# Predictions of a model fitted to DFT (not calculations)

We ran ML-r2SCAN+rVV10 on amorphous Sb57Zn29Mg14 oxide (remark: a learned potential made the glass) and found that its mass per unit volume is 5.73 g/cm³.
We ran ML-r2SCAN+rVV10 on orthorhombic CaNb2O6(010) on tetragonal TiAlN2(001) [rock salt (100)], coincidence cell 3 (remark: this method failed a lab check) and found that its work per unit area to separate the interface into two free surfaces is 2.26 J/m2.
We ran ML-r2SCAN+rVV10 on the Zn(10-10)–ML SnSe2 interface and found that its unrelaxed work of separation W_sep is 0.64 J/m2.
When the (001) surface of TlHgBr3 (space group Pnma) (from the bulk band edges) is calculated with ML-r2SCAN+rVV10, the ionisation energy is 6.29 eV.
We ran ML-r2SCAN on C14H10N2O (space group P2_1, #4) and found that its heat of formation is -0.01 eV per atom.
When BaSnB2Se6 (space group P1, #1) is calculated with ML-HSE06, the electronic dielectric constant is 6.62.
We ran ML-r2SCAN on NaCo9Si4 (space group C2, #5) and found that its free-carrier plasma frequency is 2.27 eV.
When the (101) surface of TiGa2SnN4 (space group I-42m) (from the bulk band edges) is calculated with ML-r2SCAN, the ionisation energy is 4.65 eV.
When LiMoO3F (space group P2_1/m, #11) is calculated with ML-r2SCAN, the r2SCAN high-frequency relative permittivity is 3.52.
When the (111) surface plane of BaNiZn (space group P4/nmm, #129) is calculated with ML-r2SCAN+rVV10, the surface formation energy is 0.60 J/m2.
We ran ML-r2SCAN+rVV10 on monolayer HfS2 on Ru(11-20) and found that its unrelaxed work of separation W_sep is 2.78 J/m2.
We ran ML-r2SCAN+rVV10 on the (010) surface plane of SrPb2S3 (space group C2/m, #12) and found that its surface formation energy is 0.53 J/m2.
When CrCo4O3F7 (space group P-4m2, #115) is calculated with ML-r2SCAN+U, the effective mass of holes is 9.7 m_e.
We ran ML-r2SCAN on Ag2SiTe3 (space group Cc) (at 300 K) and found that its phonon thermal conductivity of the isotopically pure crystal is 0.45 W/m·K.
We ran ML-r2SCAN+D3 on glassy Ge24S76 (remark: a learned potential made the glass) and found that its formation energy per atom is -0.18 eV per atom.
When Cs6Rb6BeZn3S10 (space group P2_1, #4) is calculated with ML-r2SCAN, the predicted bandgap energy is 2.70 eV.